WMgN2 (space group P2_1/m), (0 0 1) surface by ML-r2SCAN meta-GGA => E_surf 1.64 J m⁻²
Co14Cr3Pr2 (space group R-3m) by ML-GGA-PBEsol => elastic shear modulus 71 GPa
MnLiAs2O7 (space group P1) by ML-r2SCAN+U => predicted band gap 1.49 eV
Mo3N (space group R-3c), (01-12) surface by an ML model of the study of adsorption in HSE06 (starting from r2SCAN's structures) => HSE06 ΔE_ads(H) -0.96 eV
Mn2Fr3Br8 (space group R-3m) by ML-HSE06 hybrid DFT => predicted band gap 0.00 eV
a-Zr17Ti11.4Nb4.2O67.4 by ML-r2SCAN with HSE06's shift (remark: a learned potential made the glass; this method failed a lab check) => predicted Tauc gap energy ET 4.24 eV
amorphous Ta55Hf23Zr22 oxide by ML-r2SCAN+rVV10 (remark: a learned potential made the glass) => density ρ 7.67 g/cm^3
BiGd7Te4O8 (space group I4/mmm) by ML-r2SCAN meta-GGA => bulk modulus B0 78 GPa
Si (space group Fm-3m), silicon diffusion via vacancies, path: the easiest by ML-r2SCAN on a learned potential's paths => activation energy for migration 0.32 eV
ZnBrCl (space group Cmc2_1) by ML-r2SCAN+rVV10 => electron effective mass m* 0.37 mₑ
ZrBe4N4 (space group I422) by ML-r2SCAN+rVV10 => mean κ_lat at room temperature with no phonon–isotope scattering (r2SCAN phonon BTE) 14.6 W/(m·K)
Co4V3Si4 (space group Immm) by ML-r2SCAN meta-GGA => E_f -0.44 eV/atom
CdPbLi2O4 (space group I-42m) by ML-r2SCAN and HSE06 => static relative permittivity 9.7
Ga4TeSe3 (space group P63mc), (11-20) surface by ML-r2SCAN+rVV10 => E_surf 0.77 J m⁻²
CaGe2 (space group I41/amd) by ML-r2SCAN meta-GGA => elastic shear modulus 26.5 GPa
Ir alloyed with I (T = 650 K) by ML-r2SCAN meta-GGA => grain-boundary segregation free energy ΔG_seg -1.79 eV
MnLiPO4 (space group Imma) by ML-r2SCAN+U => hole effective mass 4.3 mₑ
HfGe (space group Pnma) by ML-r2SCAN meta-GGA => resistivity ρ at 300 K 27.9 micro-ohm cm
lithium peroxide (11-20) [P6_3/mmc] contacted by magnesium (0001) [P6_3/mmc], fit 3 by ML-r2SCAN+rVV10 with HSE06 band edges (remark: this method failed a lab check) => n-type barrier height 1.17 eV
Sb3Ta on top of amorphous zirconia by ML-r2SCAN meta-GGA (remark: a learned potential made the glass; this method failed a lab check) => eWF 4.58 eV
a-In25.6Si12O62.4 by ML-r2SCAN meta-GGA (remark: a learned potential made the glass) => static relative permittivity 11.9
amorphous chromium-germanium-tellurium-selenium (8 at.% Cr, 24 at.% Ge, 42 at.% Te and 26 at.% Se) by ML-r2SCAN+D3 (remark: a learned potential made the glass) => formation energy -0.10 eV/atom
Mg3Lu2RhO9 (space group P-3m1) by ML-r2SCAN+U => bulk modulus B0 152 GPa
In2SrGeSi (space group P-4m2) by ML-r2SCAN, quasi-harmonic to first order => αV/3 at room temperature (r2SCAN) 14.8 ppm/°C